Predictions of a model fitted to DFT for real and hypothetical materials (not calculations):

CdO6TiW [P-31c] / ML-HSE06 / high-frequency dielectric constant: 4.73
SbSc3Te6 [R3m] / ML-r²SCAN / high-frequency dielectric constant: 14.6
Cs3MoO4 [I4/mmm] / ML-HSE06 / high-frequency dielectric constant: 3.22
CaO5Sn2 [P-1] / ML-HSE06 / high-frequency dielectric constant: 3.63
K2NiO2 [I4/mmm] / ML-HSE06 / high-frequency dielectric constant: 2.71
lanthanum(III) telluride [P21/c] / ML-r²SCAN / ε∞ (r2SCAN): 9.7
Al2La6S14Si [P3] / ML-r²SCAN / high-frequency dielectric constant: 6.14
AsAuO3 [R3c] / ML-r²SCAN / high-frequency dielectric constant: 4.80
Al3F12KRb2 [R-3m] / ML-r²SCAN / high-frequency dielectric constant: 1.94
BaO [P63/mmc] / ML-r²SCAN / high-frequency dielectric constant: 3.98
uranium trioxide [Pnma] / ML-r²SCAN / ε∞ (r2SCAN): 5.50
Al4Ca3K3Mn2O12 [P21212] / ML-r²SCAN / high-frequency dielectric constant: 3.14
NaFeMoO5 [C2/c] / ML-r2SCANh / high-frequency dielectric constant: 4.10
CdMg7O12Zn4 [P-1] / ML-HSE06, on the structure from r2SCAN / ion-clamped dielectric constant from the HSE06 hybrid functional: 3.51
Ba3Cd3(TeO6)(PO4)2 [P321] / ML-r²SCAN / high-frequency dielectric constant: 3.24
BeS4Zn3 [P-43m] / ML-r²SCAN / high-frequency dielectric constant: 5.30
AcS4Ta [Pna21] / ML-r²SCAN / ε∞ (r2SCAN): 8.1
Cd2CuF6 [Cmce] / ML-r2SCAN and HSE06 / high-frequency dielectric constant: 2.47
CoGeLi2S4 [Pc] / ML-HSE06 / high-frequency dielectric constant: 4.66
Na2MnS2 [P-3m1] / ML-r2SCAN+U and HSE06 / high-frequency dielectric constant: 4.09
Cl3CsLi2 [Pbcn] / ML-HSE06 / high-frequency dielectric constant: 2.49
BN4NiO4 [P-43m] / ML-r²SCAN / high-frequency dielectric constant: 2.83
Al2MgN4P [Pmn21] / ML-r²SCAN / ε∞ (r2SCAN): 4.37
Sr2CuO2F [R-3m] / ML-r²SCAN / high-frequency dielectric constant: 3.31